Machine-learning estimates, not calculations

Within ML-r²SCAN+rVV10, Fd-3m LaRh2(100) on R-3m MoB2(10-14) is found to have a work of separation per unit area of 3.2 J/m².

Within ML-r²SCAN+rVV10, Re(101̄1) on Be(101̄0) is found to have a work of separation per unit area of 5.23 J/m².

Within ML-r²SCAN+rVV10, CuAu(110) on ErMg(111) is found to have a work of separation per unit area of 3.01 J/m².

Within ML-r²SCAN+rVV10, the interface between Ba(110) and lithium niobate-structured LiTaO₃(112̄0) (remark: this method failed a lab check: a work of adhesion's change between two substrates) is found to have an interface separation energy of 1.36 J/m².

NbGe₂(101̄0) on Nb₅Se₄(110) was studied in ML-r²SCAN+rVV10, where its work of separation per unit area equals 1.66 J/m².

Within ML-r²SCAN+rVV10, TiRe(100) on ScGe₂(010) is found to have a work of separation per unit area of 4.29 J/m².

Hf₃Si₂(100) on Tm(101̄0) was studied in ML-r²SCAN+rVV10, where its work of separation per unit area equals 3.01 J/m².

Within ML-r²SCAN+rVV10, As(0001) on RhTe(101̄0) is found to have a work of separation per unit area of 0.38 J/m².

Within ML-r²SCAN+rVV10, TiGe₂(010) on IrO₂(100) is found to have a work of separation per unit area of 3.81 J/m².

Bi₂O₂Se(112) on CaGe₂O₅(100) was studied in ML-r²SCAN+rVV10, where its work of separation per unit area equals 0.87 J/m².

Within ML-r²SCAN+rVV10, V₈N(100) on TiAl(001) is found to have a work of separation per unit area of 4.93 J/m².

Within ML-r²SCAN+rVV10, Cmc21 Mg2PN3(100) on R-3 La4Ti3O12(01-12) is found to have a work of separation per unit area of 1.68 J/m².

F-43m InP(110) on P21/c XeF4(10-2) was studied in ML-r²SCAN+rVV10, where its work of separation per unit area equals 2.12 J/m².

Within ML-r²SCAN+rVV10, MoC(101̄0) on MoN(112̄0) is found to have a work of separation per unit area of 4.08 J/m².

Within ML-r²SCAN+rVV10, C2/m TaTe2(20-1) on Pm-3m HoRh(110) is found to have a work of separation per unit area of 1.54 J/m².

the interface between Pt₃Sn(111) and B-terminated CuAl2-structured Ta₂B(001) was studied in ML-r²SCAN+rVV10 (remark: this method has passed no lab check, and failed one on pairs that react), where its interface separation energy equals 3.64 J/m².

Within ML-r²SCAN+rVV10, TbAs(100) on monoclinic Ga₂O₃(100) (remark: this method failed a lab check: work of separation) is found to have a work of separation per unit area of 0.66 J/m².

Within ML-r²SCAN+rVV10, LaZn(110) on SrBi₂O₄(100) (remark: this method failed a lab check: work of separation) is found to have a work of separation per unit area of 1.41 J/m².

Within ML-r²SCAN+rVV10, the interface between Zn(0001) and rock salt-structured CaO(110) (remark: this method failed a lab check: a work of adhesion's change between two substrates) is found to have an interface separation energy of 1.3 J/m².

Ti₃Se₄(101̄0) on SrPd₂(111) was studied in ML-r²SCAN+rVV10, where its work of separation per unit area equals 1.72 J/m².

Within ML-r²SCAN+rVV10, SrBi₂Ta₂O₉(100) on WO₃(001) is found to have a work of separation per unit area of 1.05 J/m².

Pnma FeB(110) on Fm-3m Pt(100) was studied in ML-r²SCAN+rVV10, where its work of separation per unit area equals 4.44 J/m².

Within ML-r²SCAN+rVV10, Sr₃BiN(110) on Te₂O₅(001) is found to have a work of separation per unit area of 2.02 J/m².

Within ML-r²SCAN+rVV10, PtSe₂(0001) on TaN(112̄0) (P6̄m2) is found to have a work of separation per unit area of 1.6 J/m².

TaSb₂(001) on LuS(100) was studied in ML-r²SCAN+rVV10, where its work of separation per unit area equals 1.84 J/m².

Within ML-r²SCAN+rVV10, HoHg(110) on TiTe₂(0001) is found to have a work of separation per unit area of 1.33 J/m².

RbDyO₂(0001) on Se(101̄0) was studied in ML-r²SCAN+rVV10, where its work of separation per unit area equals 0.5 J/m².

R-3m LiCoO2(10-14) on I41/amd Mg2NF(100) was studied in ML-r²SCAN+rVV10, where its work of separation per unit area equals 1.14 J/m².

Within ML-r²SCAN+rVV10, ThS₂(011) on Sr₂SnS₄(010) is found to have a work of separation per unit area of 0.87 J/m².

TaP(103) on Ga(100) was studied in ML-r²SCAN+rVV10, where its work of separation per unit area equals 1.48 J/m².

Fm-3m Cu(100) on Cmcm VB(010) was studied in ML-r²SCAN+rVV10, where its work of separation per unit area equals 3.58 J/m².

Within ML-r²SCAN+rVV10, P63/mmc Ti(0001) on I222 Ag2BaSnSe4(001) (remark: this method failed a lab check: work of separation) is found to have a work of separation per unit area of 2.65 J/m².